Bi₂FeO₅ (space group P2/c) was studied in ML-PBEsol+U, where its electronic permittivity equals 9.